Estimated by a model fitted to DFT

compound; symmetry; system; method; result
monoclinic hafnium oxide; -; interstitial Be atom paired with Sn at the Hf position; surrogate HSE06; binding energy of the complex for Sn(Hf)× + Be(i)•• ⇌ (Sn(Hf)–Be(i))•• (positive if bound) 0.22 eV
theta-alumina; C2/m, #12; Mg at the Al position paired with Be at the Al position; ML-predicted HSE06; binding energy of the complex for Be(Al)× + Mg(Al)× ⇌ (Be(Al)–Mg(Al))× (positive if bound) 0.62 eV
3C-silicon carbide; F-43m, #216; Al at the Si position paired with Al at the C position; surrogate HSE06; binding energy of the complex for Al(C)•• + Al(Si)′ ⇌ (Al(C)–Al(Si))• (positive if bound) 1.62 eV